Estimated by a model fitted to DFT

crystal, space group, case, theory, result
ordered Hf₀.₅Zr₀.₅O₂, "Pc, #7", "defect pair of a silicon dopant on a hafnium site and a manganese interstitial defect, modeled as an ordered alloy", ML-HSE06, pair binding energy (positive if bound) for Fermi level at the host's own trapped hole's level 1.23 eV
alpha-Al₂O₃, -, defect pair of a beryllium dopant on an aluminum site and a carbon dopant on an oxygen site, ML-predicted HSE06, pair binding energy (positive if bound) for Fermi energy at mid-gap -0.03 eV